Neural-network predictions for real and hypothetical materials:

| Formula | Symmetry | Theory | Remark | Result |
|---|---|---|---|---|
| Hf2Mg2Al5Cu4Sb2Pd12 | Cmmm | ML-DFT-r2SCAN | - | predicted band gap 0.0 eV |
| bilayer Ta4Co2PdSe12 | - | ML-r²SCAN+rVV10 | this method failed a lab check | work of separation 0.34 J/m² |
| RbY(CO3)2 | P-1 | ML-r²SCAN and HSE06 | - | electronic permittivity 2.6 |
| NaGdYInTe4 | R-3m | ML-r²SCAN+rVV10 | - | mean lattice thermal conductivity with one isotope of each element at 300 K by the Boltzmann equation in r2SCAN 1.4 W/(m K) |